Approximate values from a learned model (not simulated directly)

Sc9Ti6MnGa5Ru3O14 (Pm) by ML-r²SCAN -> elastic shear modulus 81 GPa
CrHfSbO6 (P21/c) by ML-r²SCAN+U -> elastic shear modulus 107 GPa